Estimates, from a fitted model

ML-estimated smallest direct gap (monoclinic K6Ta4S25 (space group C2/c)): 2.19 eV